Properties predicted by machine learning for real and hypothetical materials:

When melt-quenched amorphous Ti-Nb-O (cation ratio Ti:Nb = 50:50) is calculated with ML-r2SCAN meta-GGA (remark: a learned potential made the glass), the static relative permittivity is 27.9.